Ti3W/a-SiO2 | ML-r2SCAN (remark: a learned potential made the glass; this method failed a lab check) | effective work function (EWF) 3.73 eV
Pa2VS6 (C2/m) | ML-r2SCAN+rVV10 | effective hole mass 3.9 mₑ
B2Se3 (C2/c), (001) surface, from the bulk band edges | ML-r2SCAN+rVV10 | ionisation energy 5.55 eV
Y2BrCl2 (C2/m, No. 12) | ML-r2SCAN+rVV10 | estimated band gap 0.80 eV
K2Li2Al4CdSb6 (C2/m) | ML-r2SCAN+rVV10 | effective hole mass 0.47 mₑ
titanium disulfide (P-3m1, No. 164), Nb_Ti, under the most favorable growth conditions for the defect | ML-r2SCAN+rVV10 with HSE06 band edges (remark: further charges may be stable) | energy of defect formation with the Fermi level at the gap centre 0.30 eV
Y7Sb8AsPt8 (P2_1, No. 4) | ML-r2SCAN | total (electronic + ionic) dielectric constant 23.7
Ca2RhCuAs2 (Pmmn), (010) surface | ML-r2SCAN | workfunction 2.49 eV
PdCu3 in contact with 3C-SiC(001) | ML-r2SCAN with HSE06 band edges (remark: this method failed a lab check) | electron barrier height 0.67 eV
monolayer PbI2 on NiSi2(111) | ML-r2SCAN+rVV10 | work per unit area to rigidly separate the interface 0.24 J/m^2
Sr4SbPO (I4mm, No. 107) | ML-r2SCAN+rVV10 | formation energy from the elements -1.84 eV per atom
copper aluminum oxide (01−12)–indium(101) interface | ML-r2SCAN+rVV10 (remark: this method failed a lab check) | interfacial work of separation 0.68 J/m^2
single-layer antimonene in contact with copper(111) | ML-r2SCAN+rVV10 | work per unit area to rigidly separate the interface 1.23 J/m^2
Cu5Ti3Ge2O15 (P-1, No. 2) | ML-HSE06 | estimated band gap 3.51 eV
lead uranate (Pbcm, No. 57), Tl_Pb, under the most favorable growth conditions for the defect | ML-r2SCAN with HSE06 band edges (remark: further charges may be stable) | energy of defect formation with the Fermi level at the gap centre 0.21 eV
Ga4La2Ca22N9 (P-3m1, No. 164) | ML-r2SCAN | incompressibility 46.9 GPa
amorphous Fe67B18Si15 | ML-r2SCAN (remark: a learned potential made the glass) | ΔE_f -0.05 eV per atom
distrontium silicide (Fm-3m, No. 225) | ML-r2SCAN, quasi-harmonic to first order | average linear CTE at 300 K (r2SCAN) 13.1 10⁻⁶/K
calcium in contact with 3C-SiC(110) | ML-r2SCAN with HSE06 band edges (remark: this method failed a lab check) | electron barrier height 0.77 eV
Ga0.5625In0.4375Sb/In0.875Al0.0625Ga0.0625As heterostructure, pseudomorphic on GaSb(001) | ML-HSE06+SOC (remark: this method failed a lab check) | VBM of the first layer relative to the second layer 0.72 eV
C14H12BrFN2O4 (P2_1, No. 4) | ML-r2SCAN+rVV10 | effective hole mass 10.7 mₑ
SnBaAsF(1 0 1) surface (P4/nmm, No. 129), from the bulk band edges | ML-HSE06 | ionisation energy 3.69 eV
Cd0.5Zn0.5Se/In0.5625Al0.4375As0.75P0.25 heterostructure, pseudomorphic on Al0.5Ga0.5As0.25Sb0.75(001) | ML-HSE06+SOC (remark: this method failed a lab check) | CBM of the second layer relative to the first layer 0.24 eV
(Ca,Na)O_x-inserted amorphous SiO2/HfO2 (inserted cations: 50% Ca, 50% Na) | ML-r2SCAN (remark: a learned potential made the glass; this method failed a lab check; the HfO2 is largely crystalline) | threshold voltage shift ΔV_th -1.264 V
copper gallium diselenide (110) [I-42d]/zinc orthostannate (101) [Imma] [spinel (111)] | ML-r2SCAN+rVV10 with HSE06 band edges | VBM of the film relative to the substrate 1.80 eV
glassy Sb9H (mass density 2.412 g cm⁻³) | ML-r2SCAN+rVV10 (remark: a learned potential made the glass) | E-modulus 46.6 GPa
W6TaCsS14 (P-6, No. 174) | ML-r2SCAN+rVV10 | incompressibility 36.3 GPa
SrHfO3/PbHf0.5Sn0.5O3 on SrZr0.75Ge0.25O3(001) | an ML model of a dielectric-dependent hybrid+SOC (remark: this method failed a lab check) | CBM of the second layer relative to the first layer -1.94 eV
In2CuSe3S (P1, No. 1) | ML-r2SCAN+rVV10 | rigidity modulus 13.1 GPa
cesium uranyl chloride (C2/m, No. 12), V_U | ML-r2SCAN+rVV10 with HSE06 band edges (remark: further charges may be stable) | (+/0) defect level above the top of the valence band 1.48 eV
a-Al0.9Ho0.1O1.5/gallium nitride heterojunction | ML-r2SCAN with hybrid band edges (remark: a learned potential made the glass; this method failed a lab check; 4f levels left out) | conduction band discontinuity (insulator relative to the semiconductor) 2.46 eV
La2BaSO7 (C2, No. 5) | ML-HSE06 | electronic dielectric constant 3.37